Ni₆H₁₂MnN₈O₂ (C2/c) by ML-r²SCAN+rVV10 and HSE06 => ε_s 6.9
CsGdTe₂S₈ (P2/c) by ML-r²SCAN and HSE06 => ε_s 11.6
Sr₃Ga₂O₆ (P1) by ML-DFT-HSE06 => ε_s 12.1
Cu₂MgSiTeS₃ (P6₃mc) by ML-DFT-r2SCAN => ε_s 8.8
C₇H₅KO₅S (P1̄) by ML-DFT-r2SCAN => ε_s 4.45
samarium phosphate (P2/c) by ML-DFT-r2SCAN => ε_s 9.7
Ba₂SrWS₆ (C2/m) by ML-DFT-r2SCAN => ε_s 33.1
yttrium molybdate (P2₁3) by ML-r²SCAN, with HSE06's ε∞ => ε_s 7.1
Ba₄Hf₂TiO₁₀ (Amm2) by ML-r²SCAN0 => ε_s 28.1
FeP₂O₄ (I4₁/a) by ML-PBEsol+U => ε_s 7.1
scandium oxyorthosilicate (C2/c) by ML-DFT-HSE06 => ε_s 12.4
SrDy₂O₄ (Pnma) by ML-DFT-r2SCAN => ε_s 19.1
NaBa₂ReO₆ (P1̄) by ML-DFT-r2SCAN => ε_s 20.0
Pb2ZrTiO6 (Cc) by ML-r²SCANh => ε_s 91
SrCu3Tc4O12 (P213) by ML-r²SCAN+U and HSE06 => ε_s 19.8
zircon gadolinium vanadate by ML-r²SCAN+U, with HSE06's ε∞ => ε_s 11.5